Rough figures, taken from calculations and perturbed at random

4H-SiC, Sn diffusing interstitially, net charge 0 | approximate r2SCAN (remark: r2SCAN's barrier changed by +0.55 eV from the smaller supercell to the larger, so it may not be converged in the cell's size) | migration energy barrier E$_{m}$ parallel to the (0 0 1) plane 3.24 eV
bixbyite Y$_{2}$O$_{3}$, migration of the $\mathrm{N_{O}}$–$\mathrm{V_{O}}$ pair, singly negative | approximate HSE06 (remark: At the highest saddle the closed shell isn't the lowest electronic state) | ΔE$_{m}$ for 3D migration 2.31 eV